## tetragonal BaSe₃(100) with a cubic Cu₂O(110) overlayer
ML-r²SCAN+rVV10 results
interface dipole: -0.2 eV

## CaMnNi₄ (space group P6̄m2)
ML-r2SCAN meta-GGA results
reflectance (550 nm): 59 %

## La₃IrPt (space group P4̄m2)
ML-r2SCAN meta-GGA results
permittivity at 633 nm (ε2): 12

## Cs4AlZn9Pt8 (space group Pnnm)
ML-r2SCAN meta-GGA results
mean sound speed: 1.6 km/s